compound & space group & functional & remark & result \\
\hline
RbPrCdSe3 & Cmcm, orthorhombic & ML-r2SCAN+rVV10 & without LO-TO splitting & top zone-centre optical mode 203 1/cm \\
HfOs on ZnO(10-10) & - & ML-r²SCAN & - & areal energy density of the interface -1.11 J m-2 \\